Surrogate-model predictions

| formula | method | remark | W_sep [J/m²] |
|---|---|---|---|
| CoSi(100) on V8N(110) | ML-predicted r2SCAN+rVV10 | - | 4.58 |
| Zr(0001) on Co-ended CoSi(111) (FeSi structure) | ML-predicted r2SCAN+rVV10 | this method has passed no lab check, and failed one on pairs that react | 4.25 |
| I4/mcm Co2B(101) on Pbcm CaNb2O4(011) | ML-predicted r2SCAN+rVV10 | this method failed a lab check: work of separation | 2.67 |
| cubic La(100) on HfGe2(010) | ML-predicted r2SCAN+rVV10 | - | 3.07 |